None of the values below was calculated or measured; each is a machine-learned estimate of what the named method would yield. Some random noise has been added.

The ML-r2SCAN value of the bulk-to-interface transfer energy (dopant energy at the best interface site minus that in the semiconductor) for a single Se atom replacing Si where Mo3Ge (A15) meets Si(110) (remark: an idealized interface) is -2.0 eV.
For the best-site segregation energy of the F_i defect at the boundary between Si(111) and a film of Bi (remark: an idealized interface), ML-r2SCAN yields about -2.09 eV.
ML-r2SCAN | an interface between Ti3Cu4 and Ge(001) containing C at an interstitial site (remark: an idealized interface) | best-site segregation energy (interface minus semiconductor interior) | -4.5 eV
Based on ML-r2SCAN, the best-site segregation energy for the Be-on-Si substitution at the interface of Si(001) with an overlayer of Rh (remark: an idealized interface) is estimated at -1.7 eV.
Q: What is the ML-r2SCAN interfacial segregation energy for amorphous Ho0.7Si0.3O1.41N0.16 on Ge(001) with one Nb atom in an interstitial position at the interface (remark: an idealized interface; a learned potential made the glass)? A: -7.6 eV.
Modelling the Ga_Ge substitutional defect at the boundary between Ge(110) and a film of TiNiGa (relaxed from COD 1522447) (remark: an idealized interface) with ML-r2SCAN, one finds that the dopant segregation energy (best interface site relative to the semiconductor interior, negative if the interface is preferred) is about -0.4 eV.
Here the segregation energy (energy change on moving the dopant from inside the semiconductor to its most stable interface site) for interstitial Fe at the interface between NbPtSi (relaxed from COD 1522281) and Ge(001) (remark: an idealized interface) is given by ML-r2SCAN as about -2.8 eV.
Q: What is the ML-r2SCAN dopant segregation energy (positive if the dopant prefers the semiconductor interior to every interface site) for the Au interstitial located at the SiGe(001)/HfC boundary (remark: an idealized interface)? A: -3.1 eV.
The entry for a single In atom replacing Si at the boundary between Si(111) and a film of Mg (remark: an idealized interface) records the ML-r2SCAN interface segregation energy (referenced to the dopant inside the semiconductor, negative if the best interface site attracts it) as -1.82 eV.
ML-r2SCAN predicts the interfacial segregation energy (energy at the preferred interface site, taking the semiconductor interior as zero) for C substituting for Ge at the boundary between Ge(110) and a film of ZrGe (remark: an idealized interface) to be -0.6 eV.
Q: What is the ML-r2SCAN best-site segregation energy for an interstitial vanadium atom sitting between the Gd (hcp) film and the Si(001) surface (remark: an idealized interface)? A: about -2.50 eV.
Our ML-r2SCAN estimate of the interfacial dopant segregation energy for Na at an interstitial site at the junction of Rh2Si and SiGe(001) (remark: an idealized interface) is -2.0 eV.
In this work, the interface segregation energy (lowest-energy interface site minus semiconductor bulk site) for Na at an interstitial site in the interfacial region of amorphous Ta0.6Si0.4O2.3/Si(001) (remark: an idealized interface; a learned potential made the glass) at the ML-r2SCAN level is -2.70 eV.
